{"compound": "IrSc deposited on amorphous Al2O3, with 7 interfacial O atoms per nm²", "method": "ML-DFT-r2SCAN", "remark": "a learned potential made the glass; this method failed a lab check", "effective work function [eV]": 4.19}
{"compound": "crystalline Pd3Mg deposited on amorphous ZrO2", "method": "ML-DFT-r2SCAN", "remark": "a learned potential made the glass; this method failed a lab check", "effective work function [eV]": 4.57}
{"compound": "Co3Lu deposited on amorphous ZrO2", "method": "ML-DFT-r2SCAN", "remark": "a learned potential made the glass; this method failed a lab check", "effective work function [eV]": 3.75}
{"compound": "crystalline Ru3Mo deposited on amorphous HfO2, with 7 interfacial O atoms per nm²", "method": "ML-DFT-r2SCAN", "remark": "a learned potential made the glass; this method failed a lab check", "effective work function [eV]": 5.13}
{"compound": "MoCu deposited on amorphous ZrO2", "method": "ML-DFT-r2SCAN", "remark": "a learned potential made the glass; this method failed a lab check", "effective work function [eV]": 4.01}
{"compound": "crystalline AgIr deposited on amorphous HfO2, with 7 interfacial O atoms per nm²", "method": "ML-DFT-r2SCAN", "remark": "a learned potential made the glass; this method failed a lab check", "effective work function [eV]": 6.07}
{"compound": "CoRe deposited on amorphous HfSiO4", "method": "ML-DFT-r2SCAN", "remark": "a learned potential made the glass; this method failed a lab check", "effective work function [eV]": 4.55}
{"compound": "crystalline AlHf deposited on amorphous Al2O3", "method": "ML-DFT-r2SCAN", "remark": "a learned potential made the glass; this method failed a lab check", "effective work function [eV]": 3.66}